Predictions of a model fitted to DFT for known or invented materials (not simulated directly).

* orthorhombic Sn₂Ga₂Y(130) (space group Cmcm, orthorhombic): ML-r2SCAN meta-GGA E_surf 0.71 J m⁻²
* cubic SnTe(100) grown on Sr₃Ga₂O₆(001) [I4/mmm]: ML-r2SCAN+rVV10 with HSE06 band edges Ev(SnTe) - Ev(Sr₃Ga₂O₆) 2.68 eV